Surrogate-model predictions

Calculations on Li occupying one Al site immediately neighbouring the Mn_Al substitutional defect in wurtzite AlN (P63mc) with ML-predicted HSE06 (remark: shallow levels aren't counted) yield a transition level above valence band (-1/-2) of 2.42 eV.